Surrogate-model predictions

bulk 2H-WS2, Al on W's site next to interstitial Li by surrogate HSE06 -> fixed-charge binding energy for Al_W(-2) + Li_i(+1) → Al_W–Li_i(-1) 1.05 eV
AlN (P63mc), P interstitial carrying total charge +5, wurtzite by ML-estimated HSE06 -> migration enthalpy 3.18 eV